Au(001) on a rock salt-type NaCl(001) substrate by ML-r2SCAN+rVV10 -> film–substrate separation 3.04 Å
Li₂GeN₂ (space group #139) by ML-r2SCAN shifted to the HSE06 gap -> optical absorption coefficient for vertical transitions at a wavelength of 589 nm 0.0 per μm
Cu₃Br₃F (space group #63) by ML-r2SCAN+rVV10 -> reflectivity at 550 nm 10.3 %
PtCa₂ (space group #166) by ML-r2SCAN+rVV10 -> zero-point energy correction 24.1 meV per atom